Estimated by a model fitted to DFT

hexagonal CoSn(10-10)/rhombohedral MgTiO3(01-12) by ML-estimated r²SCAN+rVV10 (remark: this method failed a lab check: work of separation) → ideal work of separation (W_sep) 1.36 J/m²
cubic K2S(111)/cubic ZnTe(111)B by ML-estimated r²SCAN+rVV10 → ideal work of separation (W_sep) 0.58 J/m²